# Output of a DFT surrogate for real and hypothetical materials (not first-principles results)

At the ML-r²SCAN level, Al4Pd2NiY (space group Cmmm) shows a plasma frequency of 5.19 eV.
According to ML-r²SCAN, Ni7LaP2 (space group I4/mmm) has a plasma frequency of 3.41 eV.
According to ML-r²SCAN, Dy2CoAs2 (space group Amm2) has a plasma frequency of 1.64 eV.
At the ML-r²SCAN level, Sc4GaS3 (space group P63/mmc) shows a plasma frequency of 3.16 eV.
At the ML-r²SCAN level, Sr2Sc10Ni5P4Pd (space group P3m1) shows a plasma frequency of 2.24 eV.
At the ML-r²SCAN level, NiY3Te (space group C2/m) shows a plasma frequency of 1.85 eV.
At the ML-r²SCAN level, In2Zn3La2 (space group Pmm2) shows a plasma frequency of 3.21 eV.
At the ML-r²SCAN level, PtCo2Sc (space group I4/mmm) shows a plasma frequency of 4.42 eV.